| Compound | Space group | Method | Result |
|---|---|---|---|
| ZrSc5ZnGa | Ima2 | ML-r2SCAN | states at Fermi level 0.79 per eV per atom |
| LaBiSTe2 | P4/nmm | ML-r2SCAN+rVV10 | elastic constant (C13) 21 GPa |